barium magnesium nickel germanide (BaMg<sub>3</sub>Ni<sub>2</sub>Ge<sub>10</sub>) (space group C2/m) / ML-r²SCAN / E<sub>f</sub>: -0.2 eV per atom
Ca<sub>x</sub>Pb<sub>1−x</sub>TiO<sub>3</sub> (x = 0.5)/YLuO<sub>3</sub> heterojunction, pseudomorphic on LaAl<sub>0.75</sub>Y<sub>0.25</sub>O<sub>3</sub>(001) / an ML model of a dielectric-dependent hybrid + spin-orbit coupling (remark: this method failed a lab check) / CBO (second layer − the first layer): 3.3 eV
CaYNi2Si4 (space group Amm2) / ML-r²SCAN / predicted band-gap energy: 0.0 eV
Cd<sub>4</sub>BaSe<sub>2</sub>S<sub>3</sub> (space group P-4m2), neutral vacancy on the Cd sublattice, Cd-rich chemical potentials / ML-HSE / E<sub>f</sub>: 3.1 eV
mercury sulfide (HgS) (space group F-43m), H at an interstitial site, under the most favorable growth conditions for the defect / ML-r²SCAN+rVV10 with HSE06 band edges (remark: further charges may be stable) / formation energy ΔE<sub>f</sub> with the Fermi level at the center of the bandgap: 0.4 eV
NbAu<sub>2</sub>/ZnO(000-1) / ML-r²SCAN / interface energy E<sub>int</sub>: 0.0 J m-2
face-centered tetragonal In, dilute solid solution of phosphorus / ML-r²SCAN / solution energy referenced to the solute's elemental chemical potential: 0.9 eV
β-Ga2O3/β-Al1.5Ga0.5O3 on β-Ga2O3(−201) / an ML model of a dielectric-dependent hybrid + spin-orbit coupling (remark: this method failed a lab check) / VBO (first layer − the second layer): 0.4 eV
intermetallic LaMgGa<sub>6</sub> (space group Pmm2) / ML-r²SCAN / plasma energy ħω_p: 4.8 eV
YOCl (space group P2<sub>1</sub>/c), (100) surface, from the bulk band edges / ML-r²SCAN / ionization potential: 7.9 eV
lanthanum beryllium aluminum sulfide (La<sub>3</sub>BeAlS<sub>7</sub>) (space group P6<sub>3</sub>), Mg incorporated on the La sublattice, under the most favorable growth conditions for the defect / ML-r²SCAN with HSE06 band edges (remark: further charges may be stable) / formation energy ΔE<sub>f</sub> with the Fermi level at the center of the bandgap: 1.0 eV
InCdSiAs<sub>3</sub> (space group P2<sub>1</sub>), (101) surface / ML-r²SCAN / ionization potential: 5.1 eV
Be<sub>3</sub>H<sub>24</sub>N<sub>6</sub>F<sub>14</sub> (space group P1) / ML-r²SCAN+rVV10 / bulk elastic modulus: 23 GPa
Al-Fe metallic glass (22 at.% Fe, balance Al, mass density 2.412 g cm⁻³) / ML-r²SCAN+rVV10 (remark: a learned potential made the glass) / energy of formation from the elements: 0.2 eV per atom
CdAg<sub>2</sub>GeO<sub>4</sub> (space group Pmn2<sub>1</sub>), Ag on the Cd site / ML-r²SCAN with HSE06 band edges (remark: further charges may be stable) / (0/-) defect level above the top of the valence band: 0.9 eV
barium gadolinium oxide (Ba<sub>2</sub>GdO<sub>4</sub>) (space group Pbam), (101) surface / ML-r²SCAN / E<sub>vac</sub> − E<sub>F</sub>: 3.4 eV
amorphous Si93Al7 oxynitride with 30% N / ML-r²SCAN (remark: a learned potential made the glass) / form. energy: -2.3 eV per atom
Rh(001)/OsB<sub>2</sub>(210) stack / ML-r²SCAN+rVV10 (remark: this method failed a lab check) / interface separation energy: 4.4 J m-2
TiZn<sub>8</sub>Y<sub>7</sub>OF<sub>39</sub> (space group P2) / ML-r²SCAN+U / modulus of elasticity in shear: 34 GPa
In<sub>x</sub>Ga<sub>1−x</sub>P (x = 0.0625)/In<sub>0.1875</sub>Al<sub>0.1875</sub>Ga<sub>0.625</sub>P heterojunction, pseudomorphic on GaP(001) / ML-HSE06 + spin-orbit coupling (remark: this method failed a lab check) / CBO (second layer − the first layer): -0.2 eV
P63/mmc MoS2(0001) on I41/amd LuPO4(110), fit 2 / ML-r²SCAN+rVV10 with HSE06 band edges / VBO (film − the substrate): 3.4 eV
Ge<sub>12</sub>H<sub>12</sub>CdO<sub>6</sub> (space group C222<sub>1</sub>) / ML-r²SCAN+rVV10 / effective mass of electrons: 0.8 mₑ
a-Se-As-Si (20 at.% As and 15 at.% Si, balance Se) / ML-r²SCAN+D3 (remark: a learned potential made the glass) / form. energy: -0.2 eV per atom
solid solution of nitrogen in copper at a temperature of 700 K / ML-r²SCAN / free energy of solute segregation to grain boundaries: -0.6 eV
amorphous Cu47Ge35Ta18 oxide / ML-r²SCAN (remark: a learned potential made the glass) / static k value: 12
Cs<sub>2</sub>GeTe<sub>3</sub> (space group Cmc2<sub>1</sub>), Te self-interstitial, under the most favorable growth conditions for the defect / ML-r²SCAN+rVV10 with HSE06 band edges (remark: further charges may be stable) / formation energy ΔE<sub>f</sub> with the Fermi level at the center of the bandgap: 0.8 eV
intermetallic CrNi<sub>6</sub>In (space group P4/mmm), (001) surface / ML-r²SCAN / meta-GGA (r2SCAN) adsorption energy for *O: -0.2 eV
amorphous silicon hafnium tantalum oxide (Hf/(Si+Hf+Ta) = 0.41, Ta/(Si+Hf+Ta) = 0.09) / ML-r²SCAN+rVV10 (remark: a learned potential made the glass) / mass per unit volume: 5.4 g/cm^3
Fr2Zn3S4 (space group Ibam), (011) surface / ML-r²SCAN+rVV10 / ionization potential: 4.9 eV
intermetallic Ti<sub>2</sub>ZnRh (space group P6<sub>3</sub>/mmc), Zn diffusing interstitially, path: the easiest / ML-r²SCAN on a learned potential's paths / diffusion barrier: 0.3 eV
CaBeCd4O6 (space group P-3m1), O vacancy, in the growth that favours it most / ML-r²SCAN with HSE06 band edges (remark: further charges may be stable) / formation energy ΔE<sub>f</sub> with the Fermi level at the center of the bandgap: -0.9 eV
Fr3La(AsO4)2 (space group P-3m1) / ML-r²SCAN / hole effective mass m<sub>h</sub>*: 8 mₑ